Machine-learning estimates, not calculations

* hexagonal GaN, Fe–Sr complex (Fe$_\text{Ga}$–Sr$_\text{Ga}$): ML-estimated hybrid DFT (HSE06) (remark: shallow levels aren't counted) E(0/1+) - E$_{VBM}$ 0.23 eV